# ML estimates for real and hypothetical materials (not first-principles results)

- amorphous SiO2/HfO2 with an oxide layer of 75% Ba and 25% V: ML-DFT-r2SCAN (remark: a learned potential made the glass; this method failed a lab check; the HfO2 is largely crystalline) threshold voltage shift -1.138 V
- OsTcTe3 (P21/m, No. 11): ML-DFT-HSE06 estimated E_gap 0.00 eV